Properties predicted by machine learning for materials that may not exist (not simulated directly)

Task: estimate the ML-r²SCAN result for tetragonal MnNb2Al4SnHg in #139.
Answer: cohesive energy with SOC 3.9 eV atom⁻¹

Q: What does ML-r²SCAN give for YPdZnSb2 in P4/nmm?
A: The cohesive energy with SOC is 3.5 eV atom⁻¹.

Task: estimate the ML-r²SCAN result for CaPt2I2 in I4/mmm.
Answer: cohesive energy with SOC 3.6 eV atom⁻¹

Q: What does ML-r²SCAN give for tetragonal La2Rh2Au in #127?
A: The cohesive energy with SOC is 5.1 eV atom⁻¹.

Task: estimate the ML-r²SCAN result for orthorhombic Ra2ZrPoGeBr8F6 in #25.
Answer: cohesive energy with SOC 3.9 eV atom⁻¹

Task: estimate the ML-r²SCAN result for orthorhombic Fe5Ca in #65.
Answer: cohesive energy with SOC 4.0 eV atom⁻¹

Task: estimate the ML-r2SCAN+rVV10 result for cubic MnPo in #216.
Answer: cohesive energy with SOC 2.7 eV atom⁻¹

Task: estimate the ML-r2SCAN+rVV10 result for tetragonal GaIn2S4 in #87.
Answer: cohesive energy with SOC 3.5 eV atom⁻¹

Q: What does ML-r²SCAN give for Zr4CLu2N in P-3m1?
A: The cohesive energy with SOC is 6.1 eV atom⁻¹.

Q: What does ML-r2SCAN+rVV10 give for RbNa2TlCdHgO4 in C2/m?
A: The cohesive energy with SOC is 3.0 eV atom⁻¹.

Task: estimate the ML-r²SCAN result for monoclinic Gd5Tm5Ru2Rh2 in #15.
Answer: cohesive energy with SOC 5.0 eV atom⁻¹

Q: What does ML-r²SCAN give for CaIrPtTi2 in I-4m2?
A: The cohesive energy with SOC is 5.5 eV atom⁻¹.